| compound | space group | system | functional | remark | result |
|---|---|---|---|---|---|
| ErTaN2 (erbium tantalum nitride) | R-3m | - | ML-HSE06 hybrid DFT | 4f levels left out | predicted bandgap energy 0.00 eV |
| TiPt6Sb (titanium platinum antimonide) | R-3m | - | ML-r2SCAN meta-GGA | without LO-TO splitting | top zone-centre optical mode 217 cm^-1 |
| W (110)/BaO-terminated BaZrO3 (001) (cubic perovskite structure) | - | - | ML-r2SCAN+rVV10 with HSE06 band edges | - | electron injection barrier 0.88 eV |
| O5 Si1 Y2 | C2/c | H interstitial | an ML model of the study of a defect (r2SCAN, against HSE06's band edges) | further charges may be stable | E_form (mid-gap Fermi level, growth conditions favoring the defect) 1.01 eV |